# Values estimated by a neural network for materials that may not exist (not calculations)

[ML-r2SCAN with spin–orbit coupling] orthorhombic BaSeCl (Immm): spin-splitting energy ΔE (VB) = 0.00 meV
[ML-r2SCAN with spin–orbit coupling] monoclinic BaTiAs2O8 (C2/m): spin-splitting energy ΔE (VB) = 0.00 meV
[ML-r2SCAN with spin–orbit coupling] tetragonal Na7O2Br3 (I4/mmm): spin-splitting energy ΔE (VB) = 0.00 meV
[ML-r2SCAN with spin–orbit coupling] trigonal MnCl2 (P-3m1): spin-splitting energy ΔE (VB) = 0.00 meV